{"compound": "In0.25Ga0.75As0.125Sb0.875/AlGaSb (93.75% Al) on a (001) InAs substrate", "method": "ML-HSE06 + SOC", "remark": "this method failed a lab check", "electron barrier from the first layer into the second [eV]": 0.63}
{"compound": "Al0.125Ga0.875As/GaP0.75Sb0.25 on AlP(110)", "method": "ML-HSE06 + SOC", "remark": "this method failed a lab check", "electron barrier from the first layer into the second [eV]": -0.05}
{"compound": "Al0.1875Ga0.8125N/Cd0.0625Zn0.9375O on GaN(0001)", "method": "ML-HSE06 + SOC", "remark": "this method failed a lab check", "electron barrier from the first layer into the second [eV]": -0.77}
{"compound": "CdSSe (56.25% Se)/InAs on a (001) GaP0.9375Sb0.0625 substrate", "method": "ML-HSE06 + SOC", "remark": "this method failed a lab check", "electron barrier from the first layer into the second [eV]": -0.05}
{"compound": "GaAs0.9375P0.0625/In0.4375Al0.5625As on InP(001)", "method": "ML-HSE06 + SOC", "remark": "this method failed a lab check", "electron barrier from the first layer into the second [eV]": 0.36}
{"compound": "CdMgS (68.75% Cd)/GaAlP (43.75% Ga) on a (110) InP substrate", "method": "ML-HSE06 + SOC", "remark": "this method failed a lab check", "electron barrier from the first layer into the second [eV]": 0.16}
{"compound": "In0.625Al0.375As0.9375P0.0625/ZnSe on GaAs(001)", "method": "ML-HSE06 + SOC", "remark": "this method failed a lab check", "electron barrier from the first layer into the second [eV]": 0.15}
{"compound": "In0.125Al0.8125Ga0.0625As0.0625P0.9375/InAlP (62.5% In) on a (001) AlP substrate", "method": "ML-HSE06 + SOC", "remark": "this method failed a lab check", "electron barrier from the first layer into the second [eV]": 0.12}
{"compound": "In0.25Ga0.75As0.25Sb0.75/In0.5625Al0.4375As0.9375Sb0.0625 on a (001) InP substrate", "method": "ML-HSE06 + SOC", "remark": "this method failed a lab check", "electron barrier from the first layer into the second [eV]": -0.14}
{"compound": "ZnSe/AlGaP (18.75% Al) on a (001) GaAs substrate", "method": "ML-HSE06 + SOC", "remark": "this method failed a lab check", "electron barrier from the first layer into the second [eV]": -0.06}
{"compound": "In0.75Ga0.25As0.3125P0.6875/In0.5Al0.5As0.75Sb0.25 on InP(001)", "method": "ML-HSE06 + SOC", "remark": "this method failed a lab check", "electron barrier from the first layer into the second [eV]": 0.38}
{"compound": "InP/ZnSeTe (50% Te) on a (001) InP substrate", "method": "ML-HSE06 + SOC", "remark": "this method failed a lab check", "electron barrier from the first layer into the second [eV]": 0.65}